1. Mg3Fe2Al3 (space group C2/m): ML-r²SCAN magnetisation 0.016 T
2. MnSnVO6 (space group P2_1/c, #14): ML-r2SCAN+U magnetisation 0.495 T
3. Ru4AlSnGe (space group P4/nmm, #129): ML-r²SCAN magnetisation 0.035 T
4. EuGa2O4 (space group Pccn, #56): ML-r²SCAN magnetisation 0.768 T